ML estimates for materials that may not exist (not first-principles results):

Calculations on Cu(100)/1L-MoSe2 with ML-r²SCAN+rVV10 yield a work per unit area to rigidly separate the interface of 1.0 J/m2.
With ML-r²SCAN with HSE06's shift, we obtain for Mo21Se79 glass (remark: a learned potential made the glass; this method failed a lab check) an estimated optical band gap (Tauc) of 1.6 eV.